Predictions of a model fitted to DFT (not first-principles results):

ML-r2SCAN+rVV10 with HSE06 band edges run on Cr(110) on β-silicon nitride-type Si3N4(0001) finished: electron barrier = 3.53 eV